Values estimated by a neural network for real and hypothetical materials:

With ML-r2SCAN meta-GGA, we obtain for Ni and As on each other's sites in Ti6NiAs2 [P-62m] (charge: 0) a formation energy of a close antisite pair of 1.58 eV.
With ML-r2SCAN meta-GGA, we obtain for one magnesium and one lanthanum atom with their lattice sites swapped in intermetallic LaY₂Mg₂ [No. 63] (charge: 0) a formation energy of a close antisite pair of 0.54 eV.
With ML-r2SCAN meta-GGA, we obtain for Ru and Si on each other's sites in Ru5Si3 [Pbam] (charge: 0) a formation energy of a close antisite pair of 1.28 eV.
Calculations on one molybdenum and one manganese atom with their lattice sites swapped in molybdenum manganese cobalt boride MoMnCo₂B₂ [No. 11] (charge: 0) with ML-r2SCAN meta-GGA yield a formation energy of a close antisite pair of 0.61 eV.
Calculations on one antimony and one gallium atom with their lattice sites swapped in zirconium gallium antimonide Zr₅Ga₂Sb [No. 140] (charge: 0) with ML-r2SCAN meta-GGA yield a formation energy of a close antisite pair of 0.92 eV.
With ML-r2SCAN meta-GGA, we obtain for one gallium and one germanium atom with their lattice sites swapped in Mn₄GaGeN₂ [No. 187] (charge: 0) a formation energy of a close antisite pair of -0.08 eV.
Calculations on one zinc and one gallium atom with their lattice sites swapped in intermetallic YZnGa [No. 62] (charge: 0) with ML-r2SCAN meta-GGA yield a formation energy of a close antisite pair of 0.39 eV.
Calculations on one calcium and one silicon atom with their lattice sites swapped in calcium metasilicate [No. 2] (charge: 0) with ML-r2SCAN meta-GGA yield a formation energy of a close antisite pair of 4.80 eV.